# Learned estimates of DFT results for real and hypothetical materials (not calculations)

When In0.6875Ga0.3125As/Al0.25Ga0.75As0.875Sb0.125 on AlAs0.5625Sb0.4375(001) is calculated with ML-HSE06 + spin-orbit coupling (remark: this method failed a lab check), the conduction band lineup (Al0.25Ga0.75As0.875Sb0.125 measured from In0.6875Ga0.3125As) is 0.54 eV.
We ran ML-r²SCAN+rVV10 on TiSi2(021) [Cmcm] deposited on orthorhombic IrSi(101) (remark: this method failed a lab check) and found that its work of interfacial separation is 3.19 J/m².
When Hg2GeS4 (I-4) is calculated with ML-B3LYP (remark: without LO-TO splitting), the ω_max(Γ) is 386 1/cm.
We ran ML-r2SCAN on a largely disordered Sc3Ir/ZrO2 gate stack, with 7 O/nm² at the interface (remark: a learned potential made the glass) and found that its unrelaxed work of separation is 4.18 J/m².